{"formula": "NiIr2", "sg": "I4/mmm", "xc": "ML-DFT (r2SCAN)", "incompressibility K [GPa]": 310}
{"formula": "Gd3AlN", "sg": "Pm-3m", "xc": "ML-DFT (r2SCAN)", "incompressibility K [GPa]": 84}